Estimates, from a fitted model

Columns: ML-estimated direct gap [eV]; ML-estimated atomic volume Ω [Å^3]; ML-estimated formation enthalpy [eV per atom]; ML-estimated shear modulus G [GPa]
Li₂P₄O₁₁ = 8.0, 11.8, -2.5, 28.6
Cd₀.₉₆Zn₀.₀₄S = 2.6, 25, -0.79, 18.1
Mn₂Ga₂O₅ = 3.0, 11.1, -2.2, 64
Ta₀.₄₅Hf₀.₅N₀.₅₅O₁.₅ = 2.8, 11.4, -2.8, 106
Ce₄O₇Br (P1) = 3.2, 15.1, -3.6, 60
Li₂ZrIn₆Te₉Se₃ = 1.3, 32, -0.66, 13.2
Cd0.4Mg0.6O = 4.3, 10.8, -2.4, 80
KGd₂AgS₄ = 2.5, 24, -1.8, 26.3
Cs₃Bi₃Ru₂I₁₂Br₆ = 1.4, 40, -0.76, 5.6
Sr₅Hf₃Zn₄N₁₀ = 2.2, 14.5, -1.1, 76
Na₂₀W₆Cl₁₄O₉ = 3.6, 19.8, -1.9, 15.7
Ba₃Li₂Se₈Sn₂ = 2.1, 28, -1.5, 17.6
TlSmS₂ = 2.8, 27, -1.7, 25.0
Hg0.04Cd0.96Te = 1.4, 33, -0.49, 14.2
CuGdGeS₄ = 2.3, 21, -1.1, 26.9
Sn₀.₉₇In₀.₀₃S = 1.3, 25, -0.51, 20.2
Mg0.12Cd0.032Be0.008Zn0.84Se = 2.7, 23, -0.9, 25.9
Gd₀.₉Nd₀.₁N = 1.3, 15.6, -1.8, 98
KPSn = 1.3, 29, -0.46, 18.5
Sn₀.₈₆In₀.₁₄S (Pnma) = 1.3, 25, -0.51, 19.7
Fe3SnS2O9 = 2.7, 13.0, -1.5, 29.2
SbS₀.₇Te₀.₃As = 0.53, 25, -0.14, 21.3
La₀.₈Bi₁.₂S₃ = 1.5, 25, -1.2, 26.7
CoGe₃P₃ = 1.0, 16.8, -0.25, 69
Na6CdBr8 = 5.3, 28, -1.7, 9.7
CdCO2 = 4.2, 13.2, -1.2, 22.1
Na₃V₂InO₈ = 4.6, 13.3, -2.3, 32.2
(GeH₃CH₃)₃Bi₂I₉ = 2.1, 21, -0.17, 5.6
BeP₂Zn₂ = 2.0, 16.1, -0.39, 51
CuN₂Sb = 1.1, 13.4, 0.32, 51
Cs₂Ag₀.₇₅Li₁.₂₅TiO₄ = 4.0, 17.9, -2.2, 18.9
AlBi₄Te₇ = 0.29, 33, -0.27, 18.0